Output of a DFT surrogate:

ML-r2SCAN predicts that the (12̄2) barium disulfate surface (P1̄) (from the bulk band edges) has an ionisation energy of 8.36 eV. ML-r2SCAN gives the (110) Cu₃N₅O₆ surface (Cmc2₁) (from the bulk band edges) an ionisation energy of 5.69 eV. ML-r2SCAN predicts that the (100) gallium mononitride surface (F4̄3m) (from the bulk band edges) has an ionisation energy of 5.73 eV. ML-HSE06 gives the (100) sodium pentafluoroantimonate surface (P2₁2₁2₁) (from the bulk band edges) an ionisation energy of 7.27 eV.